These calculated values have been blurred a little, so none is exact

formula, symmetry, case, theory, remark, result
cubic Y2O3, Ia-3, first-neighbour pair formed by a single N atom replacing O and N substituting for O, approximate HSE06, -, transition level above valence band (+1/-2) 3.58 eV
monoclinic HfO2, -, nearest-neighbor pair of N at an O site and substitutional F on the O sublattice, approximate HSE06, F_O–N_O(+6) may not be converged, +6/+5 charge-state transition energy above the VBM -0.29 eV
"Hf0.5Zr0.5O2 in hafnia's polar orthorhombic form, with Hf and Zr in alternate (001) planes", -, Mg_Hf-Ta_Hf pair, approximate HSE06, -, energy gain upon Mg_Hf(-1) + Ta_Hf(+1) → Mg_Hf–Ta_Hf(0) 0.01 eV
monoclinic ZrO2, P21/c, F_O-Y_Zr complex, approximate HSE06, -, position of the +1/0 level above the VBM 0.18 eV
orthorhombic Si2N2O, -, O on N's site next to a vacancy of Si, approximate HSE06, O_N–v_Si can rearrange into a lower defect, (-1/-2) level measured from the valence band maximum 2.6 eV
MgO, Fm-3m, O vacancy paired with interstitial H, approximate HSE06, the atom fills the vacancy; at or just beyond a band edge in HSE06, thermodynamic charge transition level (+1/-1) from the valence band 6.64 eV
Ge-I, -, N on the Ge sublattice with In at a site normally held by Ge as its nearest neighbour, approximate HSE06, -, binding energy with the Fermi level at mid-gap 0.94 eV
Si-I, -, Te_Si-O_i complex, approximate HSE06, -, "+2/+1 level, VBM-referenced 0.47 eV"
ZrSiO4, I41/amd, substitutional Al on the Si site and the Al_Si substitutional defect side by side, approximate HSE06, the host may rearrange around Al_Si–Al_Si(+1), ε(+1/0) referenced to the valence band edge -0.05 eV
bixbyite In2O3, -, Mo occupying one In site and C at a site normally held by O side by side, approximate HSE06, a level of C_O–Mo_In may be missing, binding energy for all-neutral constituents 2.29 eV
bulk 2H-MoS2, -, Ca interstitial in the +2 charge state, approximate r2SCAN, "r2SCAN's barrier changed by -0.28 eV from the smaller supercell to the larger, so it may not be converged in the cell's size", long-range migration barrier (within the (0 0 1) plane) 0.64 eV
4H-SiC, -, Sc_Si-O_i complex, approximate HSE06, -, stabilization energy of the pair in Sc_Si(0) + O_i(0) → Sc_Si–O_i(0) 1.88 eV
La2O3, P-3m1, "Ru atom at an interstitial site with charge +2, hexagonal", approximate r2SCAN, "If the spin changes on the way, to 2 unpaired electrons, the barrier in r2SCAN could be as low as 2.71 eV; If the spin changes on the way, to 2 unpaired electrons, the barrier in HSE06 could be as low as 2.69 eV", migration barrier (within the (0 0 1) plane) 2.89 eV
Si3N4, P63/m, "+1 state of As on interstitial sites, β-phase", approximate r2SCAN, -, rate-limiting migration barrier (along [0 0 1]) 0.5 eV
α-quartz SiO2, -, substitutional phosphorus on the silicon sublattice beside nitrogen on the oxygen site, approximate HSE06, the host may rearrange around N_O–P_Si(-2), depth of the 0/-2 level below the CBM 1.17 eV
wurtzite AlN, -, Be occupying one Al site as a nearest neighbour of a single Ge atom replacing Al, approximate HSE06, -, binding energy (positive if they attract) (Be_Al(-1) + Ge_Al(+1) → Be_Al–Ge_Al(0)) 0.83 eV
rutile GeO2, -, Ga substituting for Ge next to one Al atom in place of a host Ge atom, approximate HSE06, -, neutral binding energy 0.16 eV
corundum (Al2O3), -, nearest-neighbor pair of a V_Al vacancy and chlorine on the oxygen site, approximate HSE06, Cl_O–v_Al(+3) can rearrange into a lower defect; Cl_O–v_Al(+2) can rearrange into a lower defect; Cl_O–v_Al can rearrange into a lower defect, transition level above valence band (+3/+2) 0.07 eV
wurtzite ZnO, -, Cl in place of one O atom beside Al replacing a Zn atom, approximate HSE06, -, neutral binding energy -0.81 eV
GaN, P63mc, "diffusing Mn interstitials in charge state +2, wurtzite, unpaired electrons: 5", approximate r2SCAN, -, long-range migration barrier (within the (0 0 1) plane) 0.97 eV
zinc-blende AlAs, -, one H atom in an interstitial position paired with a single As vacancy at nearest-neighbour distance, approximate HSE06, -, energy of the +2/0 transition above the valence band top 1.19 eV
C, Fd-3m, Sn in place of one C atom beside a N atom occupying a C site, approximate HSE06, -, transition level for 0/-1 relative to the VBM 4.05 eV
rutile SnO2, -, In on Sn's site next to Zn on Sn's site, approximate HSE06, -, ε(-2/-3) referenced to the valence band edge 2.34 eV
cubic Sc2O3, -, Mg_Sc substitution beside an Al_Sc substitution, approximate HSE06, -, binding energy evaluated at mid-gap -0.06 eV